Properties predicted by machine learning for materials that may not exist:

ML-r2SCAN+rVV10 run on rhombohedral GeTe(112̄0) on top of tetragonal Ba₂ZrO₄(001) (remark: this method failed a lab check) finished: work of separation W_sep = 0.60 J/m²
ML-r2SCAN+rVV10 run on monoclinic SrBi₂O₄(100) on top of cubic LuNiSb(110) (remark: this method failed a lab check) finished: work of separation W_sep = 0.93 J/m²